Properties predicted by machine learning for real and hypothetical materials (not first-principles results):

Within ML-r²SCAN+rVV10, the B-terminated NbB2(0001) (aluminium diboride type)/Ag(001) interface (remark: this method failed a lab check) is found to have an ideal work of separation of 2.41 J/m^2.